Properties predicted by machine learning (not first-principles results)

Ca₃Zn₂CoCu₂O₉ (space group C2, No. 5) / ML-r2SCAN+U / mean electron mass: 2.62 electron masses
Cs₂HfBr₂Cl₄ (space group Fmm2, No. 42) / ML-r2SCAN+rVV10 / mean electron mass: 2.19 electron masses
Rb₂HfBr₂F₄ (space group I4/mmm, No. 139) / ML-r2SCAN+rVV10 / mean electron mass: 3.5 electron masses
C₁₄H₁₁NO₄ (space group C2/c, No. 15) / ML-r2SCAN+rVV10 / mean electron mass: 6.7 electron masses
K₂LaLu₃Te₃O₄ (space group P-1, No. 2) / ML-r2SCAN+rVV10 / mean electron mass: 0.96 electron masses
Ra15TiO17 (space group Pmm2) / ML-r2SCAN+rVV10 / mean electron mass: 0.49 electron masses
C₂₀H₁₈O₈ (space group P-1, No. 2) / ML-r2SCAN+rVV10 / mean electron mass: 5.3 electron masses
K₂MgZr₂S₆ (space group C2/m, No. 12) / ML-r2SCAN+rVV10 / mean electron mass: 0.92 electron masses
Sr₄As₂S (space group I-42d, No. 122), carriers: both / ML-HSE06 with spin-orbit coupling where it matters / mean electron mass: 0.42 electron masses
LiHfAgS₃ (space group Pmn2₁, No. 31), carriers: electrons / ML-HSE06 with spin-orbit coupling where it matters, over all directions / mean electron mass: 0.89 electron masses
Rb3MgMnSnCl9 (space group P21) / ML-r2SCAN+U+rVV10 / mean electron mass: 1.90 electron masses
KLiBr2 (space group R-3m) / ML-r2SCAN+rVV10 / mean electron mass: 0.36 electron masses
Rb₉FeP₄S₁₄ (space group Pmm2, No. 25) / ML-r2SCAN+rVV10 / mean electron mass: 18.9 electron masses
RbK3Au2Bi2 (space group Pm) / ML-r2SCAN+rVV10 / mean electron mass: 0.33 electron masses
SrCa₃TiO₆ (space group P2, No. 3) / ML-DFT-r2SCAN / mean electron mass: 3.1 electron masses
K2HgCl3F (space group P21/c) / ML-r2SCAN+rVV10 / mean electron mass: 0.67 electron masses
Cd3Co2O7 (space group Cmc21) / ML-r2SCAN+U / mean electron mass: 2.13 electron masses
Sc₂GeTe₄ (space group P2/m, No. 10) / ML-r2SCAN+rVV10 / mean electron mass: 0.44 electron masses
Rb₃InSb₂ (space group Ibam, No. 72) / ML-r2SCAN+rVV10 / mean electron mass: 0.222 electron masses
RbFr₂VCl₆ (space group R-3, No. 148) / ML-r2SCAN+U+rVV10 / mean electron mass: 13.8 electron masses
Na2RbKF4 (space group P2/m) / ML-DFT-r2SCAN / mean electron mass: 0.54 electron masses
Sr₃La₄Nb₂Ga₄O₂₀ (space group I4/mmm, No. 139) / ML-DFT-r2SCAN / mean electron mass: 1.89 electron masses
Pb₂P₂S₆ (space group P2₁/c, No. 14) / ML-DFT-r2SCAN / mean electron mass: 0.78 electron masses
Fr₃Na₂F₅ (space group I4/mmm, No. 139) / ML-DFT-r2SCAN / mean electron mass: 0.42 electron masses